Machine-learned estimates follow: all values approximate what the named method would give, and none is a calculation or measurement. Some random noise has been added.

The predicted best-site segregation energy for Ge substituting for Si at the interface between Pt and Si(111) (remark: an idealized interface), using surrogate r2SCAN, is -0.2 eV.
Question: For one B atom in place of a host Si atom at the buried interface of La2Ni3-covered Si(001) (remark: an idealized interface), what is the interface segregation energy (referenced to the dopant inside the semiconductor, negative if the best interface site attracts it) in surrogate r2SCAN? Answer: -1.1 eV.
For a system consisting of Bi substituting for Ge at the interface between LaSi and Ge(001) (remark: an idealized interface), the surrogate r2SCAN dopant segregation energy (best interface site relative to the semiconductor interior, negative if the interface is preferred) is about -2.5 eV.
For a system consisting of one Ni atom in an interstitial position where amorphous Si0.6Ca0.4O1.16N0.29 meets SiGe(001) (remark: an idealized interface; a learned potential made the glass), the surrogate r2SCAN segregation energy per dopant atom is -0.68 eV.
Q: What is the surrogate r2SCAN bulk-to-interface segregation energy for substitutional Sb at the interface that Ge(001) forms with Os (remark: an idealized interface)? A: about -1.0 eV.
When a substitutional Ga atom at the interface between VPt2 and Si(110) (remark: an idealized interface) is treated with surrogate r2SCAN, the segregation energy per atom (most stable interface position minus a position inside the semiconductor) is about -1.1 eV.
Surrogate r2SCAN puts the segregation energy (minimum dopant energy over interface sites minus its energy within the semiconductor) for Te on a host lattice site at the interface that Si(001) forms with VGe2 (remark: an idealized interface) at -1.84 eV.
The dopant segregation energy (positive if the dopant prefers the semiconductor interior to every interface site) that surrogate r2SCAN assigns to substitutional S on the Si site sitting between the Ga film and the Si(110) surface (remark: an idealized interface) is -1.97 eV.
Property: interfacial segregation energy (energy at the preferred interface site, taking the semiconductor interior as zero); system: one Zr atom in an interstitial position at the junction of NbGe2 and Si(001) (remark: an idealized interface); surrogate r2SCAN value: -2.2 eV.
